At the ML-DFT (r2SCAN) level, Mo2CuGa5 (space group P-4m2, tetragonal) shows a reflectance (450 nm) of 51.2 %. According to ML-DFT (r2SCAN), SrMnCoAsN (space group I-4m2) has a reflectance (450 nm) of 37.6 %.